Estimated by a model fitted to DFT

formula  method  remark  result
Co2MnSn(100) (Fm-3m) on a RbNdS2(0001) (R-3m) substrate  ML-predicted r²SCAN+rVV10  this method failed a lab check: work of separation  work of interfacial separation 0.5 J/m²
P63/mmc PtSn(10-10) on Pca21 CoAsS(010)  ML-predicted r²SCAN+rVV10  this method failed a lab check: work of separation  work of interfacial separation 0.93 J/m²
interface between AgMg(110) and Si-ended RuSi(111)  ML-predicted r²SCAN+rVV10  this method has passed no lab check, and failed one on pairs that react  work of separation (WoS) 2.22 J/m²
W(111) (Im-3m) on a BN(0001) (P63/mmc) substrate  ML-predicted r²SCAN+rVV10  this method failed a lab check: work of separation  work of interfacial separation 0.59 J/m²
Ni3S2(01-12) (R32) on a LaSn3(110) (Pm-3m) substrate  ML-predicted r²SCAN+rVV10  -  work of interfacial separation 2.53 J/m²
Ag3Sn(001) (Pmmn) on a Rb2HgO2(110) (I4/mmm) substrate  ML-predicted r²SCAN+rVV10  this method failed a lab check: work of separation  work of interfacial separation 0.62 J/m²
R-3m Ba2NF(10-14) on Pm-3m RbGeI3(110)  ML-predicted r²SCAN+rVV10  -  work of interfacial separation 0.36 J/m²
P42/mnm MoO2(001) on Pnma Co2Si(001)  ML-predicted r²SCAN+rVV10  -  work of interfacial separation 2.4 J/m²
P-3m1 Ta2C(0001) on Fm-3m SrO(100)  ML-predicted r²SCAN+rVV10  this method failed a lab check: work of separation  work of interfacial separation 1.04 J/m²
Pd(111) (Fm-3m) on a La2O3(01-11) (P-3m1) substrate  ML-predicted r²SCAN+rVV10  this method failed a lab check: work of separation  work of interfacial separation 1.36 J/m²
interface between Ni(111) and LaPO4(001)  ML-predicted r²SCAN+rVV10  this method failed a lab check: a work of adhesion's change between two substrates  work of separation (WoS) 0.94 J/m²
RbAgO(110) (I4/mmm) on an Al2O3(100) (C2/m) substrate  ML-predicted r²SCAN+rVV10  -  work of interfacial separation 0.42 J/m²
Fm-3m HfB12(110) on Cmcm NaAlF4(010)  ML-predicted r²SCAN+rVV10  this method failed a lab check: work of separation  work of interfacial separation 0.91 J/m²
LaZn5(0001) (P6/mmm) on a Pd(111) (Fm-3m) substrate  ML-predicted r²SCAN+rVV10  -  work of interfacial separation 4.09 J/m²
interface between Cd(0001) and diamond-structured C(001)  ML-predicted r²SCAN+rVV10  this method failed its lab check  work of separation (WoS) 1.28 J/m²
LaRu2(111) (Fd-3m) on a Ca3BiN(110) (Pm-3m) substrate  ML-predicted r²SCAN+rVV10  this method failed a lab check: work of separation  work of interfacial separation 1.86 J/m²
Fd-3m SrPd2(100) on Fm-3m CaO(100)  ML-predicted r²SCAN+rVV10  this method failed a lab check: work of separation  work of interfacial separation 0.85 J/m²
V(110) on ScN(001) (rock salt structure)  ML-predicted r²SCAN+rVV10  this method failed its lab check  work of separation (WoS) 2.46 J/m²
CuAl2(211) (I4/mcm) on a Ba3In2O6(001) (I4/mmm) substrate  ML-predicted r²SCAN+rVV10  this method failed a lab check: work of separation  work of interfacial separation 1.85 J/m²
Ni(100) (Fm-3m) on a NbIr3(100) (Pm-3m) substrate  ML-predicted r²SCAN+rVV10  -  work of interfacial separation 5.35 J/m²
La(100) (Fm-3m) on a MgCl2(0001) (P-3m1) substrate  ML-predicted r²SCAN+rVV10  this method failed a lab check: work of separation  work of interfacial separation 0.32 J/m²
ZrSi2(001) (Cmcm) on a BaMg2P2(0001) (P-3m1) substrate  ML-predicted r²SCAN+rVV10  this method failed a lab check: work of separation  work of interfacial separation 1.02 J/m²
V3Sb(110) (Pm-3n) on a LaPd3(110) (Pm-3m) substrate  ML-predicted r²SCAN+rVV10  -  work of interfacial separation 4.1 J/m²
interface between Cu(001) and LaInO3(100)  ML-predicted r²SCAN+rVV10  this method failed a lab check: a work of adhesion's change between two substrates  work of separation (WoS) 1.44 J/m²